Neural-network predictions for known or invented materials (not simulated directly):

crystal & functional & remark & static dielectric constant \\
\hline
a-Al$_{0.68}$Ga$_{0.25}$Sc$_{0.07}$O$_{x}$N$_{y}$ (N/(N+O) = 0.5) & ML-r2SCAN & a learned potential made the glass & 11.1 \\
amorphous Te66Bi21Si7Hf6 oxide & ML-r2SCAN & a learned potential made the glass & 20.7 \\
amorphous 46In$_{2}$O$_{3}$·42.3MgO·11.7SnO$_{2}$ & ML-r2SCAN & a learned potential made the glass & 14.6 \\
a-Ge$_{0.7}$Ti$_{0.16}$Mg$_{0.14}$O$_{1.86}$ & ML-r2SCAN & a learned potential made the glass & 8.7 \\
amorphous Hf63Pt28Si9 oxide & ML-r2SCAN & a learned potential made the glass & 15.9 \\
a-Hf$_{0.52}$Al$_{0.27}$Ge$_{0.15}$La$_{0.06}$O$_{1.835}$ & ML-r2SCAN & a learned potential made the glass & 15.0 \\
a-Ge$_{12}$Sb$_{7}$Se$_{64}$Te$_{17}$ & ML-r2SCAN & a learned potential made the glass & 14.5 \\
amorphous Y oxynitride with 20% N & ML-r2SCAN & a learned potential made the glass & 19.7 \\